Output of a DFT surrogate for possibly hypothetical materials (not first-principles results)

Task: estimate the ML-DFT (r2SCAN) result for Rh5Zn2SiC2 (P4/mbm).
Answer: ω_p,max 4.4 eV

Q: What does ML-DFT (r2SCAN) give for La4Mg3In (P4/mmm)?
A: The ω_p,max is 2.7 eV.

Q: What does ML-DFT (r2SCAN) give for orthorhombic Nb3W (Pmma, orthorhombic)?
A: The ω_p,max is 8.0 eV.

Task: estimate the ML-DFT (r2SCAN) result for tetragonal Mn4NbRh5 (P4/mmm, tetragonal).
Answer: ω_p,max 4.2 eV

Task: estimate the ML-DFT (r2SCAN) result for tetragonal CaCo2MnAs (I4mm, tetragonal).
Answer: ω_p,max 3.1 eV

Task: estimate the ML-DFT (r2SCAN) result for Ta4W3Ni6 (R-3m).
Answer: ω_p,max 2.7 eV

Q: What does ML-DFT (r2SCAN) give for tetragonal Pt2AgSn (P4/mmm, tetragonal)?
A: The ω_p,max is 7.2 eV.

Q: What does ML-DFT (r2SCAN) give for orthorhombic Pt2AuMg8 (Immm, orthorhombic)?
A: The ω_p,max is 6.3 eV.

Q: What does ML-DFT (r2SCAN) give for tetragonal TiMn3Ir12 (P4/mmm, tetragonal)?
A: The ω_p,max is 4.8 eV.

Task: estimate the ML-DFT (r2SCAN) result for orthorhombic VSnPdRh9 (Aea2, orthorhombic).
Answer: ω_p,max 4.2 eV

Q: What does ML-DFT (r2SCAN) give for orthorhombic Sr2Ag5Ge5 (Pmmm, orthorhombic)?
A: The ω_p,max is 5.3 eV.

Task: estimate the ML-DFT (r2SCAN) result for tetragonal FeRhAu2 (P4mm, tetragonal).
Answer: ω_p,max 6.0 eV

Q: What does ML-DFT (r2SCAN) give for tetragonal Rh2RuGa (I4/mmm, tetragonal)?
A: The ω_p,max is 4.4 eV.

Q: What does ML-DFT (r2SCAN) give for tetragonal CrNi12Rh3 (P4/mmm, tetragonal)?
A: The ω_p,max is 4.8 eV.

Q: What does ML-DFT (r2SCAN) give for monoclinic Ba5Cu (Cm, monoclinic)?
A: The ω_p,max is 1.4 eV.

Task: estimate the ML-DFT (r2SCAN) result for tetragonal Hf5Ru4Zn (P4/mmm, tetragonal).
Answer: ω_p,max 2.9 eV

Q: What does ML-DFT (r2SCAN) give for tetragonal La6InBi (P4/mmm, tetragonal)?
A: The ω_p,max is 3.6 eV.

Task: estimate the ML-DFT (r2SCAN) result for orthorhombic Co5Mo3Rh5Se3 (Cmmm, orthorhombic).
Answer: ω_p,max 3.3 eV

Q: What does ML-DFT (r2SCAN) give for Ba2MgZr4Ag7 (P4/mmm)?
A: The ω_p,max is 3.6 eV.

Q: What does ML-DFT (r2SCAN) give for triclinic Mn3Zn11 (P-1, triclinic)?
A: The ω_p,max is 3.8 eV.

Q: What does ML-DFT (r2SCAN) give for tetragonal La3Cu2NiSn6 (I-4, tetragonal)?
A: The ω_p,max is 3.4 eV.

Task: estimate the ML-DFT (r2SCAN) result for triclinic Er5P4S (P-1, triclinic).
Answer: ω_p,max 4.0 eV

Task: estimate the ML-DFT (r2SCAN) result for monoclinic La8SnIn2 (C2/m, monoclinic).
Answer: ω_p,max 2.3 eV

Task: estimate the ML-DFT (r2SCAN) result for tetragonal Sc2Zn (I4/mmm, tetragonal).
Answer: ω_p,max 3.5 eV

Task: estimate the ML-DFT (r2SCAN) result for orthorhombic Ni3PtIn2 (Cmmm, orthorhombic).
Answer: ω_p,max 4.6 eV

Q: What does ML-DFT (r2SCAN) give for monoclinic Ca2Zr3TaN6 (C2/m, monoclinic)?
A: The ω_p,max is 5.2 eV.

Task: estimate the ML-DFT (r2SCAN) result for orthorhombic Y3AlHg (Cmcm, orthorhombic).
Answer: ω_p,max 2.8 eV

Q: What does ML-DFT (r2SCAN) give for monoclinic Rh8PdZn2 (C2/m, monoclinic)?
A: The ω_p,max is 3.6 eV.

Task: estimate the ML-DFT (r2SCAN) result for ZrTiNi6 (P63/mmc).
Answer: ω_p,max 2.5 eV

Q: What does ML-DFT (r2SCAN) give for monoclinic RuRh3Mn4 (C2/m, monoclinic)?
A: The ω_p,max is 4.0 eV.

Q: What does ML-DFT (r2SCAN) give for V2MgGe (Cmcm)?
A: The ω_p,max is 3.2 eV.

Q: What does ML-DFT (r2SCAN) give for rhombohedral InAu2Sb (R3m, rhombohedral)?
A: The ω_p,max is 7.0 eV.